Learned estimates of DFT results for possibly hypothetical materials.

Calculations on CsAg₂TaSe₄ in Ama2, no. 40 with ML-r²SCAN+rVV10 (remark: without LO-TO splitting) yield a maximum zone-center phonon frequency (no LO-TO splitting) of 275 cm-1.

Calculations on the Fr₂S(111) surface in Fm3̄m, no. 225 with ML-r²SCAN+rVV10 yield a VBM depth below vacuum of 2.48 eV.

With ML-HSE06 + SOC, we obtain for the In₀.₂₅Ga₀.₇₅As₀.₂₅Sb₀.₇₅/indium arsenide interface grown on In₀.₂Ga₀.₈As(001) (remark: this method failed a lab check) a CBO (InAs − In₀.₂₅Ga₀.₇₅As₀.₂₅Sb₀.₇₅) of -0.71 eV.

Calculations on ErH2 on AlP(110) with ML-r2SCAN yield an interface energy per unit area of 0.32 J/m2.

With ML-HSE06 + SOC, we obtain for the In₀.₄₃₇₅Al₀.₃₇₅Ga₀.₁₈₇₅As/Al₀.₇₅Ga₀.₂₅As₀.₅₆₂₅Sb₀.₄₃₇₅ interface grown on InP(001) (remark: this method failed a lab check) a VBO (In₀.₄₃₇₅Al₀.₃₇₅Ga₀.₁₈₇₅As − Al₀.₇₅Ga₀.₂₅As₀.₅₆₂₅Sb₀.₄₃₇₅) of -0.23 eV.

Calculations on KInAs₂O₇ in I4/m, no. 87 (at 300 K) with ML-r2SCAN yield a lattice contribution to thermal conductivity in the isotopically pure limit of 1.25 W/m-K.

With ML-r2SCAN, we obtain for the V₄As₃/Ga₂AsSb(001) interface an interface energy per unit area of 1.10 J/m2.

With ML-r2SCAN, we obtain for K₃Ta₁₂O₃₁ in Pm, no. 6 an elastic shear modulus of 73 GPa.